# Values estimated by a neural network for known or invented materials (not calculations)

Within ML-r2SCAN meta-GGA, melt-quenched amorphous Si32La6.1O39.6N22.3 (remark: a learned potential made the glass) is found to have a dielectric constant κ (static) of 8.9. Within ML-r2SCAN meta-GGA, Y5O10Se2Cl3 (space group P2_1/c, #14) is found to have a formation energy from the elements of -2.83 eV/atom. an IrO2(100)/Ni3Si(110) stack was studied in ML-r2SCAN+rVV10 (remark: this method failed a lab check), where its work of separation equals 3.37 J/m². PdSnS4 (space group Imma, #74) was studied in ML-r2SCAN meta-GGA, where its electron effective mass m* equals 0.57 m₀. Within ML-r2SCAN meta-GGA, GaRhPu (space group P-62m, #189) is found to have a Drude plasma frequency of 1.86 eV. the ScB2–CdS(0001) interface was studied in ML-r2SCAN with HSE06 band edges (remark: this method failed a lab check), where its electron barrier height equals -0.13 eV. the La(111)/scheelite-structured HfGeO4(112) interface was studied in ML-r2SCAN+rVV10 with HSE06 band edges, where its electron barrier height equals 1.95 eV. A neutral vacant thallium site in TlY (space group Pm-3m, #221) (Tl-rich conditions) was studied in ML-r2SCAN meta-GGA, where its defect formation energy equals 1.22 eV. the V3Pd–AlN(000-1) interface was studied in ML-r2SCAN with HSE06 band edges (remark: this method failed a lab check), where its electron barrier height equals 2.18 eV. the Cu(111)/β-NaFeO2-structured LiGaO2(100) interface was studied in ML-r2SCAN+rVV10 with HSE06 band edges, where its electron barrier height equals 1.95 eV. Mg6Al5Ga2SnTe3 (space group Cm) was studied in ML-r2SCAN meta-GGA, where its K_0 equals 50.2 GPa. Within ML-r2SCAN meta-GGA, the (115) surface of Ga3Ta2Ge (space group Amm2, #38) is found to have a surface energy per unit area of 1.61 J/m². monolayer MoSSe (S side down) on TiSe2 was studied in ML-r2SCAN+rVV10, where its energy per unit area to separate the interface into unrelaxed slabs equals 0.28 J/m². Within ML-r2SCAN meta-GGA, a neutral vacant oxygen site in PbPd2La4CaO13 (space group Imma, #74) (O-rich conditions) is found to have a defect formation energy of 1.92 eV. Within ML-HSE06+SOC, an AlAs/GaP0.875Sb0.125 heterostructure, (001) orientation, at the in-plane lattice constant of GaAs (remark: this method failed a lab check) is found to have an E_v(AlAs) - E_v(GaP0.875Sb0.125) of -0.53 eV. Within ML-r2SCAN meta-GGA, the Pb_Si + Si_Pb antisite pair in PbSiO4 (space group P3_121, #152) (charge: 0) is found to have a total energy change on exchanging the positions of two nearby atoms of 2.68 eV. A neutral Cu vacancy in Cu2HgIn2Sb5 (space group P4/nmm) (Cu-rich) was studied in ML-r2SCAN meta-GGA, where its defect formation energy equals 0.32 eV. Within ML-r2SCAN meta-GGA, MgRuSn (space group Fdd2) is found to have a Drude plasma frequency of 0.79 eV. Co12SmB6 (space group R-3m, #166) was studied in ML-r2SCAN meta-GGA, where its formation energy from the elements equals -0.25 eV/atom. Within ML-r2SCAN meta-GGA, the (100) surface of MgCsAsO4 (space group Pna2_1, #33) is found to have an E_vac − E_VBM of 5.66 eV. Within ML-r2SCAN meta-GGA, Ag7SeF5 (space group Cmcm, #63) is found to have a formation energy from the elements of -0.93 eV/atom. The (001) surface of Hf2AuSc3 (space group P4/mmm, #123) was studied in an ML model of the study of adsorption in HSE06+D4 (starting from r2SCAN's structures), where its ΔE_ads(CO) at the HSE06-D4 level equals -3.87 eV. An indium-on-cadmium substitution in copper cadmium germanium selenide (space group I-42m, #121) was studied in ML-HSE06 hybrid DFT (remark: further charges may be stable), where its (+1/0) thermodynamic transition level above the valence band edge equals 0.85 eV. Ca3PtSr3 (space group C2/m, #12) was studied in ML-r2SCAN meta-GGA, where its shear modulus μ equals 9.1 GPa. Within ML-r2SCAN with hybrid band edges, the B0.6Hf0.4O1.7/SiGe heterojunction (remark: a learned potential made the glass; this method failed a lab check) is found to have an E_c(B0.6Hf0.4O1.7) - E_c(SiGe) of 2.71 eV. Antisite aluminum on the phosphorus sublattice in AlGaP2 (space group I-42d, #122) was studied in ML-r2SCAN meta-GGA (remark: further charges may be stable), where its (+1/0) thermodynamic transition level above the valence band edge equals 0.93 eV. Within ML-r2SCAN meta-GGA, K2Cr2AsS3 (space group R-3m) is found to have a formation energy from the elements of -1.02 eV/atom. Within ML-r2SCAN meta-GGA, ditungsten boride (space group P-31m, #162) is found to have an α_V/3 at room temperature of 5.1 ppm/K. Within ML-r2SCAN, quasi-harmonic to first order, SnHfRb2Cs6O8 (space group P2_1, #4) is found to have a mean linear thermal expansion coefficient at room temperature from r2SCAN of 21.2 ppm/K. Within ML-r2SCAN meta-GGA, the (201) surface of Sc3ZrN4 (space group Cmmm) is found to have a surface energy per unit area of 1.46 J/m². Ti(0001) on a RbErS2(10-14) substrate was studied in ML-r2SCAN+rVV10 with HSE06 band edges (remark: this method failed a lab check; 4f levels left out), where its electron barrier height equals 0.26 eV. Al3LaTe6 (space group P-43n, #218) was studied in ML-r2SCAN and r2SCAN+rVV10, where its ε_∞ equals 7.31.